Surrogate-model predictions for materials that may not exist (not calculations)

Mo1 O6 Re1 Sr2 (P2<sub>1</sub>/c)
functional: ML-r2SCAN+U
m<sub>h</sub>: 2.49 mₑ

Sr3MgHg4O8 (R-3m)
functional: ML-r²SCAN
m<sub>h</sub>: 2.14 mₑ